Task: estimate the ML-DFT-HSE06 result for a fluorine substitutional on oxygen in ordered Sr$_{0.75}$Ca$_{0.25}$O (space group Cmmm, #65) (remark: further charges may be stable).
Answer: charge-state transition level (+1/0) referenced to the VBM 4.85 eV

Q: What does ML-DD-RSH-CAM give for an interstitial hydrogen atom in V$_2$Te$_2$O$_9$ (space group P2$_1$/c, #14) (remark: further charges may be stable)?
A: The charge-state transition level (+1/0) referenced to the VBM is 1.72 eV.

Task: estimate the ML-r2SCAN+rVV10 with HSE06 band edges result for a native sulfur interstitial in AgNbMoS$_4$ (space group Cmcm, #63) (remark: further charges may be stable).
Answer: charge-state transition level (+1/0) referenced to the VBM 0.23 eV

Q: What does ML-r2SCAN+rVV10 with HSE06 band edges give for a tin substitutional on selenium in SrSe (space group Fm-3m, #225) (remark: further charges may be stable)?
A: The charge-state transition level (+1/0) referenced to the VBM is 1.16 eV.

Task: estimate the ML-r2SCAN with HSE06 band edges result for a tantalum substitutional on vanadium in Cs$_2$SrCaV$_2$O$_8$ (space group Pnnm, #58) (remark: further charges may be stable).
Answer: charge-state transition level (+1/0) referenced to the VBM 1.11 eV

Q: What does ML-r2SCAN with HSE06 band edges give for a zirconium antisite on the strontium site in SrZrN$_2$ (space group R-3m, #166) (remark: further charges may be stable)?
A: The charge-state transition level (+1/0) referenced to the VBM is 1.23 eV.

Q: What does ML-DFT-HSE06 give for a tungsten substitutional on arsenic in orthorhombic As$_2$O$_5$ (remark: further charges may be stable)?
A: The charge-state transition level (+1/0) referenced to the VBM is 2.99 eV.

Task: estimate the ML-DFT-HSE06 result for a native oxygen interstitial in Cs$_3$Gd(PO$_4$)$_2$ (space group P2$_1$, #4) (remark: further charges may be stable).
Answer: charge-state transition level (+1/0) referenced to the VBM 1.12 eV

Task: estimate the ML-DFT-HSE06 result for F on S's site in TeS5 (space group C2) (remark: further charges may be stable).
Answer: charge-state transition level (+1/0) referenced to the VBM 0.56 eV

Task: estimate the ML-r2SCAN with HSE06 band edges result for Al on Sc's site in ScAlO3 (space group Pnma) (remark: further charges may be stable).
Answer: charge-state transition level (+1/0) referenced to the VBM 0.68 eV

Q: What does ML-r2SCAN+rVV10 with HSE06 band edges give for a magnesium substitutional on copper in KCuS (space group Pnma, #62) (remark: further charges may be stable)?
A: The charge-state transition level (+1/0) referenced to the VBM is 1.94 eV.

Task: estimate the ML-DFT-HSE06 result for a sulfur antisite on the scandium site in MgSc$_2$S$_4$ (space group Imma, #74) (remark: further charges may be stable).
Answer: charge-state transition level (+1/0) referenced to the VBM 1.02 eV

Q: What does ML-DFT-HSE06 give for a native beryllium interstitial in Mg$_2$BeH$_{18}$C$_{30}$N$_8$ (space group P1, #1) (remark: further charges may be stable)?
A: The charge-state transition level (+1/0) referenced to the VBM is 1.88 eV.

Task: estimate the ML-DD-RSH-CAM result for an indium antisite on the strontium site in SrIn$_2$O$_4$ (space group Fddd, #70) (remark: further charges may be stable).
Answer: charge-state transition level (+1/0) referenced to the VBM 3.93 eV

Q: What does ML-r2SCAN with HSE06 band edges give for a missing germanium atom in Ba$_2$GeO$_4$ (space group Fddd, #70) (remark: further charges may be stable)?
A: The charge-state transition level (+1/0) referenced to the VBM is 2.27 eV.

Task: estimate the ML-DD-RSH-CAM result for a tin substitutional on indium in InZr$_3$N$_5$ (space group P6$_3$mc, #186) (remark: further charges may be stable).
Answer: charge-state transition level (+1/0) referenced to the VBM 2.03 eV

Q: What does ML-r2SCAN with HSE06 band edges give for O on N's site in Sr(SCN)2 (space group C2/c) (remark: further charges may be stable)?
A: The charge-state transition level (+1/0) referenced to the VBM is 2.48 eV.

Task: estimate the ML-DFT-HSE06 result for a native chlorine interstitial in PrSCl (space group P4/nmm, #129) (remark: further charges may be stable; 4f levels left out).
Answer: charge-state transition level (+1/0) referenced to the VBM 1.26 eV

Q: What does ML-DD-RSH-CAM give for a phosphorus substitutional on silicon in Cd$_2$GeSiAs$_4$ (space group I-4, #82) (remark: further charges may be stable)?
A: The charge-state transition level (+1/0) referenced to the VBM is 1.08 eV.

Task: estimate the ML-DFT-HSE06 result for a hafnium substitutional on yttrium in Na$_3$Ce$_2$YS$_6$ (space group C2/m, #12) (remark: further charges may be stable).
Answer: charge-state transition level (+1/0) referenced to the VBM 2.31 eV

Q: What does ML-DFT-HSE06 give for an interstitial copper atom in Ge (space group Fd-3m, #227) (remark: further charges may be stable)?
A: The charge-state transition level (+1/0) referenced to the VBM is 0.97 eV.

Task: estimate the ML-r2SCAN+rVV10 with HSE06 band edges result for Zn on Sr's site in Ba4Sr2Al8InAs13 (space group P1) (remark: further charges may be stable).
Answer: charge-state transition level (+1/0) referenced to the VBM 0.07 eV

Q: What does ML-r2SCAN with HSE06 band edges give for S vacancy in La2O2S (space group P-3m1) (remark: further charges may be stable)?
A: The charge-state transition level (+1/0) referenced to the VBM is 3.31 eV.

Task: estimate the ML-r2SCAN with HSE06 band edges result for Te vacancy in NpTeO6 (space group R-3) (remark: further charges may be stable).
Answer: charge-state transition level (+1/0) referenced to the VBM 1.57 eV